Surrogate-model predictions

cubic AlSb(110) on an orthorhombic Ca2Ge(100) substrate by surrogate r2SCAN+rVV10 → interface separation energy 0.89 J/m2
Fm-3m Mg2Si(110) on Pmn21 Ag3PS4(100) by surrogate r2SCAN+rVV10 → interface separation energy 1.22 J/m2
cubic NdCd(110) on a rhombohedral Ni3S2(10-11) substrate by surrogate r2SCAN+rVV10 → interface separation energy 2.33 J/m2
RuAl(110) on HfSi2(111) (C49 structure) by surrogate r2SCAN+rVV10 (remark: this method has passed no lab check, and failed one on pairs that react) → work of interfacial separation per unit area 4.15 J/m2
cubic NbRh3(110) on an orthorhombic MgGeN2(010) substrate by surrogate r2SCAN+rVV10 (remark: this method failed a lab check: work of separation) → interface separation energy 2.8 J/m2
Mg(0001) coating on SnO2(101) by surrogate r2SCAN+rVV10 (remark: this method failed a lab check: a work of adhesion's change between two substrates) → work of interfacial separation per unit area 5.17 J/m2
cubic InP(100) on a tetragonal MgGeAs2(001) substrate by surrogate r2SCAN+rVV10 → interface separation energy 2.06 J/m2
Li(110) coating on Si-terminated Ti3SiC2(0001) by surrogate r2SCAN+rVV10 (remark: this method has passed no lab check, and failed one on pairs that react) → work of interfacial separation per unit area 2.39 J/m2
cubic Ag(111) on a cubic ThP(100) substrate by surrogate r2SCAN+rVV10 → interface separation energy 1.57 J/m2
orthorhombic CaBr2(010) on a tetragonal BaS3(100) substrate by surrogate r2SCAN+rVV10 → interface separation energy 0.8 J/m2
Ag(001) coating on YTaO4(−111) by surrogate r2SCAN+rVV10 (remark: this method failed a lab check: a work of adhesion's change between two substrates) → work of interfacial separation per unit area 0.66 J/m2
cubic PrCd(110) on a cubic Ho2O3(110) substrate by surrogate r2SCAN+rVV10 (remark: this method failed a lab check: work of separation) → interface separation energy 1.97 J/m2
rhombohedral Sb(0001) on a rhombohedral Ca2PI(0001) substrate by surrogate r2SCAN+rVV10 (remark: this method failed a lab check: work of separation) → interface separation energy 0.19 J/m2
hexagonal Sc2O2S(0001) on a rhombohedral NaBiO3(0001) substrate by surrogate r2SCAN+rVV10 → interface separation energy 0.59 J/m2
cubic Au(100) on a tetragonal CoF2(110) substrate by surrogate r2SCAN+rVV10 (remark: this method failed a lab check: work of separation) → interface separation energy 0.74 J/m2
cubic SrTiO3(110) on an orthorhombic V2MoO8(010) substrate by surrogate r2SCAN+rVV10 → interface separation energy 2.04 J/m2
rhombohedral CaPdF6(01-12) on a rhombohedral Ga2O3(0001) substrate by surrogate r2SCAN+rVV10 → interface separation energy 0.6 J/m2
SiO2(001) [I-42d] on a monoclinic In2Ge2O7(010) substrate by surrogate r2SCAN+rVV10 → interface separation energy 2.12 J/m2
I4/mmm Y2BiO2(101) on I-42d SiO2(100) by surrogate r2SCAN+rVV10 (remark: this method failed a lab check: work of separation) → interface separation energy 1.85 J/m2
Pnma PtSi(101) on Ibam Ba2ZnBi2(011) by surrogate r2SCAN+rVV10 (remark: this method failed a lab check: work of separation) → interface separation energy 1.81 J/m2
tetragonal CuAlSe2(110) on an orthorhombic ZrGeTe4(010) substrate by surrogate r2SCAN+rVV10 → interface separation energy 0.34 J/m2
tetragonal WSi2(110) on a monoclinic MnPS3(001) substrate by surrogate r2SCAN+rVV10 (remark: this method failed a lab check: work of separation) → interface separation energy 0.79 J/m2
cubic Bi2Ir2O7(100) on a monoclinic LuNbO4(010) substrate by surrogate r2SCAN+rVV10 (remark: this method failed a lab check: work of separation) → interface separation energy 1 J/m2
Ni(001) coating on polar orthorhombic hafnia-structured HfO2(110) by surrogate r2SCAN+rVV10 (remark: this method failed a lab check: a work of adhesion's change between two substrates) → work of interfacial separation per unit area 2.22 J/m2
cubic Nb3Te(111) on a cubic TiW(111) [bcc (111)] substrate by surrogate r2SCAN+rVV10 → interface separation energy 4.94 J/m2
trigonal Ta2N(0001) on a cubic LaH2(111) substrate by surrogate r2SCAN+rVV10 → interface separation energy 2.4 J/m2
monoclinic TaAs2(20-1) on a hexagonal Er(10-11) substrate by surrogate r2SCAN+rVV10 → interface separation energy 3.35 J/m2
Im-3m W(111) on Cmcm CaSO4(001) by surrogate r2SCAN+rVV10 (remark: this method failed a lab check: work of separation) → interface separation energy 0.65 J/m2
P4/mmm TiAl(001) on I4/mmm Pt2Si(101) by surrogate r2SCAN+rVV10 → interface separation energy 4.25 J/m2
cubic TiC(100) on a cubic HfRu(100) substrate by surrogate r2SCAN+rVV10 → interface separation energy 3.51 J/m2
cubic TmIn3(110) on a tetragonal TaAs(001) substrate by surrogate r2SCAN+rVV10 → interface separation energy 2.88 J/m2
cubic LaMg2(111) on a hexagonal Mg(10-10) substrate by surrogate r2SCAN+rVV10 → interface separation energy 1.74 J/m2